Neural-network predictions:

ML-r2SCAN+rVV10 with HSE06 band edges gives a P-site vacancy in GaP2 (space group Pbam, orthorhombic) (remark: further charges may be stable) an ε(0/1−) − E_v of 0.8 eV.